Surrogate-model predictions

formula & functional & remark & W_sep [J/m^2] \\
\hline
NbSe3(10-1) [P21/m] with a NbAs(103) [I41md] overlayer & ML-estimated r2SCAN+rVV10 & - & 0.59 \\
RuGa2(111) [Fddd] with a BaMg2Sb2(10-11) [P-3m1] overlayer & ML-estimated r2SCAN+rVV10 & - & 1.33 \\
CaIn2P2(0001) [P63/mmc] with a Pt(110) [Fm-3m] overlayer & ML-estimated r2SCAN+rVV10 & this method failed a lab check: work of separation & 3.23 \\
P42/mnm MgTa2O6(100) on R-3m BaSiF6(11-20) & ML-estimated r2SCAN+rVV10 & - & 0.53 \\
Pm-3m YMg(111) on P-6m2 MoP(0001) & ML-estimated r2SCAN+rVV10 & - & 3.31 \\
HfO2(110) [Fm-3m] with a Nb3Pt(110) [Pm-3n] overlayer & ML-estimated r2SCAN+rVV10 & this method failed a lab check: work of separation & 2.74 \\
Sn2S3(001) [Pnma] with a Ta2N(10-10) [P-31m] overlayer & ML-estimated r2SCAN+rVV10 & this method failed a lab check: work of separation & 2.55 \\
VH2(110) [Fm-3m] with a CuAl2(110) [I4/mcm] overlayer & ML-estimated r2SCAN+rVV10 & - & 2.35 \\
Li2Se(111) [Fm-3m] with a C(0001) [P63/mmc] overlayer & ML-estimated r2SCAN+rVV10 & this method failed a lab check: work of separation & 0.28 \\
KSmS2(10-14) [R-3m] with a ScS(100) [Fm-3m] overlayer & ML-estimated r2SCAN+rVV10 & this method failed a lab check: work of separation & 0.5 \\
Fm-3m Au(111) on Fm-3m HgPo(110) & ML-estimated r2SCAN+rVV10 & - & 1.43 \\
CuPd(110)/NaTaO3(001) & ML-estimated r2SCAN+rVV10 & this method failed a lab check: a work of adhesion's change between two substrates & 1.09 \\
CuAl2(101) [I4/mcm] with an Ir(100) [Fm-3m] overlayer & ML-estimated r2SCAN+rVV10 & - & 5.31 \\
Fm-3m PtIn2(111) on P4/mmm MnAl(001) & ML-estimated r2SCAN+rVV10 & - & 2.26 \\
Si2N2O(100) [Cmc21] with a SrSn(010) [Cmcm] overlayer & ML-estimated r2SCAN+rVV10 & this method failed a lab check: work of separation & 2.1 \\
Fm-3m VH2(110) on P6/mmm YSi2(10-11) & ML-estimated r2SCAN+rVV10 & - & 1.89 \\
Ce(001) on ZrSi2(001) (C49 structure) & ML-estimated r2SCAN+rVV10 & this method has passed no lab check, and failed one on pairs that react & 2.68 \\
LaYO3(100) [Pnma] with a ScGe2(021) [Cmcm] overlayer & ML-estimated r2SCAN+rVV10 & this method failed a lab check: work of separation & 1.34 \\
LuPd(100) [Pm-3m] with a LaZn5(11-21) [P6/mmm] overlayer & ML-estimated r2SCAN+rVV10 & - & 2.75 \\
Fm-3m ErAs(100) on Pm-3m NbIr3(111) & ML-estimated r2SCAN+rVV10 & - & 2.76 \\
NaRhO2(10-14) [R-3m] with a Sr3Ti2O7(001) [I4/mmm] overlayer & ML-estimated r2SCAN+rVV10 & - & 1 \\
I4/mmm VNi3(101) on Fm-3m Co2MnSi(110) & ML-estimated r2SCAN+rVV10 & - & 4.66 \\
MoP(10-11) [P-6m2] with a LaZn5(10-10) [P6/mmm] overlayer & ML-estimated r2SCAN+rVV10 & - & 3.17 \\
Cr(110)/V2C(110) & ML-estimated r2SCAN+rVV10 & this method has passed no lab check, and failed one on pairs that react & 3.95 \\